Machine-learning estimates, not calculations

ML-estimated HSE06 gives Ge on Si's site next to Sr on Si's site in 4H-SiC (P63mc) (remark: shallow levels aren't counted) a transition level above valence band (-1/-2) of 1.7 eV.
ML-HSE06 predicts that Al-site K adjacent to interstitial K in α-Al2O3 (R-3c) (remark: shallow levels aren't counted) has a transition level above valence band (+3/+2) of 0.04 eV.
ML-predicted HSE06 predicts that O-site As adjacent to Zr-site Sc in monoclinic ZrO2 (remark: shallow levels aren't counted) has a transition level above valence band (0/-2) of 2.78 eV.
estimated HSE06 gives Al-site B adjacent to Al-site Fe in wurtzite AlN (P6_3mc) (remark: shallow levels aren't counted) a transition level above valence band (+1/0) of 0.71 eV.
ML-HSE06 gives C on B's site next to Ca on B's site in h-BN (P63/mmc) (remark: shallow levels aren't counted) a transition level above valence band (0/-1) of 4.9 eV.
ML-estimated HSE06 predicts that Si-site Mg adjacent to interstitial Cu in alpha-quartz SiO2 (P3_221) (remark: shallow levels aren't counted) has a transition level above valence band (+2/+1) of 0.37 eV.
ML-HSE06 predicts that Hf-site Be adjacent to Zr-site Fe in ordered Hf0.5Zr0.5O2 (Pc) (an ordered alloy) (remark: shallow levels aren't counted) has a transition level above valence band (-1/-2) of 1.52 eV.
ML-estimated HSE06 gives Hf-site Be adjacent to Hf-site Ti in hafnon (HfSiO4) (remark: shallow levels aren't counted) a transition level above valence band (-1/-2) of 1.36 eV.
estimated HSE06 gives Ga-site Sr adjacent to Ga-site Y in hexagonal GaN (remark: shallow levels aren't counted) a transition level above valence band (+1/0) of 0.31 eV.
ML-predicted HSE06 gives B on Hf's site next to Y on Hf's site in HfO2 (Pca21) (remark: shallow levels aren't counted) a transition level above valence band (-3/-4) of 5.64 eV.
ML-estimated HSE06 predicts that Zn-site Ge adjacent to interstitial Fe in zinc blende ZnSe (F-43m) (remark: shallow levels aren't counted) has a transition level above valence band (+1/0) of 1.66 eV.